compound & method & remark & work of separation W_sep [J/m^2] \\
\hline
sodium chloride (001) (rock salt type) with a Cu3Au(111) overlayer & ML-r2SCAN+rVV10 & this method failed a lab check & 0.40 \\
cobalt monosilicide (001) (FeSi type) with an iron(110) overlayer & ML-r2SCAN+rVV10 & this method failed a lab check & 4.13 \\
YLF(112) (scheelite type) with a zinc(0001) overlayer & ML-r2SCAN+rVV10 & this method failed a lab check & 0.31 \\
iridium monosilicide (010) (MnP type) with a rhenium(0001) overlayer & ML-r2SCAN+rVV10 & this method failed a lab check & 4.62 \\
Au(111) on TiN(001) (rock salt structure) & ML-r2SCAN+rVV10 & this method failed a lab check & 1.74 \\
niobium pentoxide (111) (B-type pentoxide type) with a CuAu(101) overlayer & ML-r2SCAN+rVV10 & this method failed a lab check & 0.73 \\
lanthanum aluminate (10−14) (rhombohedral perovskite type) with a CuAu(101) overlayer & ML-r2SCAN+rVV10 & this method failed a lab check & 1.01 \\
Ru-ended ruthenium monosilicide (111) (caesium chloride type) with a thallium(0001) overlayer & ML-r2SCAN+rVV10 & this method failed a lab check & 1.64 \\